Machine-learning estimates, not calculations

According to surrogate r2SCAN+rVV10, a film of hexagonal NbAu₂(10-10) on orthorhombic YGe₃(001) has a work of separation W_sep of 3.13 J m-2.
At the surrogate r2SCAN+rVV10 level, the Pt(111)/HfC(110) interface (remark: this method has passed no lab check, and failed one on pairs that react) shows a work of separation W_sep of 5.06 J m-2.
According to surrogate r2SCAN+rVV10, a film of hexagonal Hf₂S(10-12) on A-type Nd₂O₃(0001) (remark: this method failed a lab check: work of separation) has a work of separation W_sep of 1.91 J m-2.
At the surrogate r2SCAN+rVV10 level, a film of cubic BaMoO₃(111) on orthorhombic YSi(010) shows a work of separation W_sep of 1.64 J m-2.
According to surrogate r2SCAN+rVV10, a film of α-Pt₂Si(100) on orthorhombic PdSi(101) has a work of separation W_sep of 2.59 J m-2.
At the surrogate r2SCAN+rVV10 level, a film of cubic RuAl(100) on L12 VRh₃(110) shows a work of separation W_sep of 5.53 J m-2.
According to surrogate r2SCAN+rVV10, a film of tetragonal Pd₄S(100) on cubic Cu₃TaSe₄(110) (remark: this method failed a lab check: work of separation) has a work of separation W_sep of 1.54 J m-2.
According to surrogate r2SCAN+rVV10, a film of tetragonal W₅Si₃(100) on L12 Ni₃Si(100) has a work of separation W_sep of 4.24 J m-2.